# Approximate values from a learned model (not calculations)

Crystal & Functional & Remark & Work per unit area to separate the interface into two free surfaces [J/m^2] \\
\hline
I41md NbAs(001) on P63mc AlN(11-20) & ML-r2SCAN+rVV10 & this method failed a lab check & 2.76 \\
Rb$_2$Se(110) [Fm$\bar{3}$m] with a LaSn$_3$(110) [Pm$\bar{3}$m] overlayer & ML-r2SCAN+rVV10 & this method failed a lab check & 0.67 \\
Fm-3m NdS(100) on Pm-3m LaB6(111), fit 2 & ML-r2SCAN+rVV10 & this method failed a lab check & 1.17 \\
RbCaF$_3$(100) [Pm$\bar{3}$m] with an Ag$_2$O$_3$(010) [Fdd2] overlayer & ML-r2SCAN+rVV10 & this method failed a lab check & 0.80 \\
ZnO(11$\bar{2}$0) [P6$_3$mc] with a ZrGe(110) [Pnma] overlayer & ML-r2SCAN+rVV10 & this method failed a lab check & 1.79 \\
Im-3m Na(110) on I41/a BaMoO4(112) & ML-r2SCAN+rVV10 & this method failed a lab check & 0.57 \\
Hf$_2$S(10$\bar{1}$0) [P6$_3$/mmc] with a Ni$_3$N(0001) [P6$_3$22] overlayer & ML-r2SCAN+rVV10 & this method failed a lab check & 3.71 \\
Al$_2$O$_3$(01$\bar{1}$2) [R$\bar{3}$c] with a MnAl(201) [P4/mmm] overlayer, coincidence cell 2 & ML-r2SCAN+rVV10 & this method failed a lab check & 1.34 \\
P4mm BaTiO3(110) on P-3m1 Ge2As2Te5(0001) & ML-r2SCAN+rVV10 & this method failed a lab check & 0.35 \\
Mo$_2$N(001) [I4$_1$/amd] with a Ta$_2$B(101) [I4/mcm] overlayer & ML-r2SCAN+rVV10 & this method failed a lab check & 4.47 \\
Pt$_2$Ge$_3$(100) [Pnma] with a NaMgF$_3$(001) [Pnma] overlayer & ML-r2SCAN+rVV10 & this method failed a lab check & 0.62 \\
I-42d AgGaTe2(110) on P63/mmc YCuO2(11-20) & ML-r2SCAN+rVV10 & this method failed a lab check & 0.76 \\
BAs(110) [F$\bar{4}$3m] with a CoGa(110) [Pm$\bar{3}$m] overlayer, coincidence cell 3 & ML-r2SCAN+rVV10 & this method failed a lab check & 2.01 \\
AgYTe$_2$(001) [P$\bar{4}$2$_1$m] with a PtSe$_2$(0001) [P$\bar{3}$m1] overlayer & ML-r2SCAN+rVV10 & this method failed a lab check & 0.36 \\
P4/nmm PbBrF(001) on Fm-3m Cu(111), fit 2 & ML-r2SCAN+rVV10 & this method failed a lab check & 0.71 \\
TaSe$_3$(001) [P2$_1$/m] with a ZrPtGe(001) [Pnma] overlayer & ML-r2SCAN+rVV10 & this method failed a lab check & 1.42 \\
GaAs(110) [F$\bar{4}$3m] with a ZnGa$_2$Te$_4$(100) [I$\bar{4}$] overlayer & ML-r2SCAN+rVV10 & this method failed a lab check & 0.30 \\
ZrB$_{12}$(100) [Fm$\bar{3}$m] with a CaMg$_2$Sb$_2$(0001) [P$\bar{3}$m1] overlayer & ML-r2SCAN+rVV10 & this method failed a lab check & 1.59 \\
CdZnTe$_2$(100) [P$\bar{4}$m2] [zincblende (110)] with a Sr$_2$NBr(10$\bar{1}$4) [R$\bar{3}$m] overlayer & ML-r2SCAN+rVV10 & this method failed a lab check & 0.57 \\
Ta$_2$N(0001) [P$\bar{3}$1m] with a BiTaO$_4$(010) [Pnna] overlayer & ML-r2SCAN+rVV10 & this method failed a lab check & 2.71 \\
NbP(101) [I4$_1$md] with a Ho(10$\bar{1}$0) [P6$_3$/mmc] overlayer & ML-r2SCAN+rVV10 & this method failed a lab check & 3.70 \\
P2/c GdTaO4(001) on Fd-3m Si(111), fit 3 & ML-r2SCAN+rVV10 & this method failed a lab check & 1.54 \\
SiO$_2$(001) [P4$_1$2$_1$2] with a TiB$_2$(10$\bar{1}$1) [P6/mmm] overlayer & ML-r2SCAN+rVV10 & this method failed a lab check & 2.18 \\
P63/mmc Hf(0001) on P-3m1 CaO2H2(0001) & ML-r2SCAN+rVV10 & this method failed a lab check & 0.90 \\